# Properties predicted by machine learning for possibly hypothetical materials

With ML-HSE06 + SOC, we obtain for the In0.0625Ga0.9375As0.875P0.125/InxAl1−xAs (x = 0.3125) heterojunction, (110) orientation, at the in-plane lattice constant of GaAs (remark: this method failed a lab check) a hole barrier from the first layer into the second of 0.17 eV.

Calculations on the CdSe/GaAs heterojunction, (001) orientation, at the in-plane lattice constant of GaSb with ML-HSE06 + SOC (remark: this method failed a lab check) yield a hole barrier from the first layer into the second of -1.06 eV.

Calculations on the InP/CdxMg1−xSe (x = 0.4375) heterojunction, (110) orientation, at the in-plane lattice constant of GaAs with ML-HSE06 + SOC (remark: this method failed a lab check) yield a hole barrier from the first layer into the second of 0.86 eV.

Calculations on the In0.1875Ga0.8125As0.4375Sb0.5625/InAs heterojunction, (001) orientation, at the in-plane lattice constant of GaSb with ML-HSE06 + SOC (remark: this method failed a lab check) yield a hole barrier from the first layer into the second of 0.44 eV.

Calculations on the In0.25Ga0.75As0.625P0.375/GaAs heterojunction, (001) orientation, at the in-plane lattice constant of GaAs0.9375P0.0625 with ML-HSE06 + SOC (remark: this method failed a lab check) yield a hole barrier from the first layer into the second of -0.11 eV.

Calculations on the In0.0625Al0.5625Ga0.375Sb/CdS1−xSex (x = 0.3125) heterojunction, (001) orientation, at the in-plane lattice constant of AlP0.75Sb0.25 with ML-HSE06 + SOC (remark: this method failed a lab check) yield a hole barrier from the first layer into the second of 1.91 eV.

Calculations on the ZnS1−xTex (x = 0.625)/ZnxMg1−xS (x = 0.0625) heterojunction, (001) orientation, at the in-plane lattice constant of Si0.5Ge0.5 with ML-HSE06 + SOC (remark: this method failed a lab check) yield a hole barrier from the first layer into the second of 2.34 eV.

Calculations on the Zn0.25Mg0.75S0.5625Se0.4375/AlAs1−xPx (x = 0.25) heterojunction, (110) orientation, at the in-plane lattice constant of GaAs with ML-HSE06 + SOC (remark: this method failed a lab check) yield a hole barrier from the first layer into the second of -1.49 eV.

With ML-HSE06 + SOC, we obtain for Ge/Al0.125Ga0.875As on Si0.0625Ge0.9375(001) (remark: this method failed a lab check) a hole barrier from the first layer into the second of 0.63 eV.

With ML-HSE06 + SOC, we obtain for the InxAl1−xN (x = 0.3125)/In0.1875Al0.0625Ga0.75N heterojunction, (0001) orientation, at the in-plane lattice constant of Al0.1875Ga0.8125N (remark: this method failed a lab check) a hole barrier from the first layer into the second of -0.18 eV.

With ML-HSE06 + SOC, we obtain for the MgS1−xSex (x = 0.0625)/AlxGa1−xP (x = 0.75) heterojunction, (110) orientation, at the in-plane lattice constant of GaAs (remark: this method failed a lab check) a hole barrier from the first layer into the second of -1.88 eV.

Calculations on the Si1−xGex (x = 0.875)/In0.875Ga0.125As0.125P0.875 heterojunction, (001) orientation, at the in-plane lattice constant of Si0.0625Ge0.9375 with ML-HSE06 + SOC (remark: this method failed a lab check) yield a hole barrier from the first layer into the second of 0.66 eV.

Calculations on the GaAs1−xPx (x = 0.1875)/AlxGa1−xAs (x = 0.875) heterojunction, (001) orientation, at the in-plane lattice constant of GaAs with ML-HSE06 + SOC (remark: this method failed a lab check) yield a hole barrier from the first layer into the second of 0.46 eV.

Calculations on AlAs0.3125P0.6875/Al0.125Ga0.875As0.1875P0.8125 on Al0.1875Ga0.8125As(001) with ML-HSE06 + SOC (remark: this method failed a lab check) yield a hole barrier from the first layer into the second of -0.49 eV.

With ML-HSE06 + SOC, we obtain for the In0.75Al0.25As0.75Sb0.25/AlxGa1−xSb (x = 0.125) heterojunction, (001) orientation, at the in-plane lattice constant of GaSb (remark: this method failed a lab check) a hole barrier from the first layer into the second of -0.42 eV.

Calculations on AlAs0.4375Sb0.5625/In0.4375Al0.5625Sb on InP(001) with ML-HSE06 + SOC (remark: this method failed a lab check) yield a hole barrier from the first layer into the second of -0.74 eV.

Calculations on the InxAl1−xAs (x = 0.5)/AlAs heterojunction, (001) orientation, at the in-plane lattice constant of In0.125Al0.875Sb with ML-HSE06 + SOC (remark: this method failed a lab check) yield a hole barrier from the first layer into the second of 0.06 eV.

With ML-HSE06 + SOC, we obtain for the GaAs1−xSbx (x = 0.5)/In0.5Al0.5As0.5P0.5 heterojunction, (001) orientation, at the in-plane lattice constant of GaAs (remark: this method failed a lab check) a hole barrier from the first layer into the second of 1.04 eV.

With ML-HSE06 + SOC, we obtain for the InxGa1−xAs (x = 0.8125)/AlAs1−xPx (x = 0.4375) heterojunction, (001) orientation, at the in-plane lattice constant of GaAs0.625Sb0.375 (remark: this method failed a lab check) a hole barrier from the first layer into the second of 0.66 eV.

Calculations on GaAs/GaAs0.625Sb0.375 on GaAs0.9375Sb0.0625(001) with ML-HSE06 + SOC (remark: this method failed a lab check) yield a hole barrier from the first layer into the second of -0.50 eV.

With ML-HSE06 + SOC, we obtain for the GaP1−xSbx (x = 0.3125)/InxGa1−xP (x = 0.125) heterojunction, (001) orientation, at the in-plane lattice constant of Si (remark: this method failed a lab check) a hole barrier from the first layer into the second of 0.81 eV.

With ML-HSE06 + SOC, we obtain for Al0.375Ga0.625Sb/InAs0.25P0.4375Sb0.3125 on InP(001) (remark: this method failed a lab check) a hole barrier from the first layer into the second of 0.33 eV.

With ML-HSE06 + SOC, we obtain for In0.1875Al0.5Ga0.3125N/Al0.25Ga0.75N on GaN(10−10) (remark: this method failed a lab check) a hole barrier from the first layer into the second of -0.02 eV.

With ML-HSE06 + SOC, we obtain for the Al0.0625Ga0.9375As0.75P0.25/GaAs heterojunction, (110) orientation, at the in-plane lattice constant of AlAs0.875Sb0.125 (remark: this method failed a lab check) a hole barrier from the first layer into the second of -0.10 eV.

Calculations on the AlAs1−xPx (x = 0.1875)/Al0.6875Ga0.3125As0.9375P0.0625 heterojunction, (001) orientation, at the in-plane lattice constant of GaAs with ML-HSE06 + SOC (remark: this method failed a lab check) yield a hole barrier from the first layer into the second of -0.24 eV.

With ML-HSE06 + SOC, we obtain for GaAs0.5625Sb0.4375/In0.125Al0.0625Ga0.8125As on GaAs(001) (remark: this method failed a lab check) a hole barrier from the first layer into the second of 0.57 eV.

With ML-HSE06 + SOC, we obtain for the AlAs/Al0.25Ga0.75As0.5625Sb0.4375 heterojunction, (001) orientation, at the in-plane lattice constant of GaAs0.8125Sb0.1875 (remark: this method failed a lab check) a hole barrier from the first layer into the second of -0.96 eV.

Calculations on In0.8125Ga0.1875As0.875P0.125/GaAs0.3125Sb0.6875 on In0.75Al0.25As(001) with ML-HSE06 + SOC (remark: this method failed a lab check) yield a hole barrier from the first layer into the second of -0.51 eV.

With ML-HSE06 + SOC, we obtain for the GaAs/In0.5Al0.5As0.875P0.125 heterojunction, (001) orientation, at the in-plane lattice constant of GaAs (remark: this method failed a lab check) a hole barrier from the first layer into the second of 0.17 eV.

Calculations on the AlAs1−xSbx (x = 0.5625)/In0.125Al0.5Ga0.375As0.25Sb0.75 heterojunction, (001) orientation, at the in-plane lattice constant of InP with ML-HSE06 + SOC (remark: this method failed a lab check) yield a hole barrier from the first layer into the second of -0.48 eV.

With ML-HSE06 + SOC, we obtain for GaAs0.0625Sb0.9375/In0.0625Ga0.9375As0.125Sb0.875 on InP(001) (remark: this method failed a lab check) a hole barrier from the first layer into the second of 0.02 eV.

Calculations on Hg0.4375Cd0.5625S/Al0.4375Ga0.5625P0.5625Sb0.4375 on GaAs0.6875Sb0.3125(110) with ML-HSE06 + SOC (remark: this method failed a lab check) yield a hole barrier from the first layer into the second of -1.02 eV.